Machine-learning estimates, not calculations

Compound; Symmetry; Case; Functional; Result
diamond-cubic Ge; Fd-3m; nearest-neighbor pair of a N interstitial and P on the Ge site; surrogate HSE06; binding energy (positive if they attract) (P_Ge(+1) + N_i(0) → P_Ge–N_i(+1)) 0.42 eV
rutile SnO2; -; 1NN complex of a single Na interstitial with substitutional F on the O site; ML-HSE06; binding energy (positive if they attract) (F_O(+1) + Na_i(+1) → F_O–Na_i(+2)) -0.32 eV
zinc-blende ZnS; -; interstitial K next to interstitial K; ML-estimated HSE06; binding energy (positive if they attract) (K_i(-1) + K_i(+1) → K_i–K_i(0)) 0.88 eV
In0.5Ga0.5As, with In and Ga in alternate (001) planes (the real alloy is mostly random); -; Ga vacancy beside Y in place of one Ga atom; estimated HSE06; energy lowering upon pairing, Y_Ga(0) + v_Ga(-2) → Y_Ga–v_Ga(-2) 0.28 eV
β-Si3N4; -; yttrium atom occupying a silicon site beside an oxygen atom occupying a nitrogen site; surrogate HSE06; binding energy (positive if they attract) (between neutral defects) 5.23 eV
zinc-blende ZnSe; -; one K atom in place of a host Zn atom and a single Co interstitial side by side; ML-estimated HSE06; stabilization energy of the pair in K_Zn(-1) + Co_i(+1) → K_Zn–Co_i(0) 0.6 eV
wurtzite AlN; -; In_Al-Zn_Al pair; ML-estimated HSE06; stabilization energy of the pair in In_Al(0) + Zn_Al(0) → In_Al–Zn_Al(0) 0.03 eV
wurtzite GaN; -; O_N substitution paired with substitutional yttrium on the gallium sublattice; ML-HSE06; energy lowering upon pairing, O_N(+1) + Y_Ga(0) → O_N–Y_Ga(+1) 0.45 eV